Crystal & Symmetry & Case & Theory & Remark & Result \\
\hline
AlGaN$_2$(000-1)–ScH$_2$ interface & - & - & ML-r²SCAN with HSE06 band edges & this method failed a lab check & n-type SBH 1.39 eV \\
Ca2GeAs2 & P21/c & - & ML-GW (G0W0 from r²SCAN) & - & predicted E$_{gap}$ 1.16 eV \\
glassy (ZnO)$_{0.45}$(WO$_3$)$_{0.28}$(ZrO$_2$)$_{0.27}$ & - & - & ML-r²SCAN+rVV10 & a learned potential made the glass & formation energy -2.44 eV/atom \\
orthorhombic Th$_2$Ta & Cmmm, #65 & (311) slab & ML-DFT (r2SCAN) & - & surface formation energy 1.29 J/m^2 \\
tetragonal Pt$_4$Ti$_2$ZrSb$_4$ & I-42m, #121 & - & ML-DFT (r2SCAN) & - & ε(0) 21.0 \\
hexagonal PtSb(10-11)/rhombohedral AgInO$_2$(01-12) junction & - & - & ML-r²SCAN+rVV10 & this method failed a lab check & work of separation (WoS) 1.21 J/m^2 \\
SiGe(100)–Rh$_2$Sn interface & - & - & ML-DFT (r2SCAN) & - & interface energy -0.43 J/m^2 \\
tetragonal CaSb$_2$P & P4mm, #99 & (110) slab & ML-r²SCAN+rVV10 & - & vacuum work function 4.02 eV \\